compound; space group; theory; 12 component of the elastic stiffness tensor in Voigt notation [GPa]
orthorhombic Sn2GaTiK2S9; Cmm2; ML-r²SCAN+rVV10; 15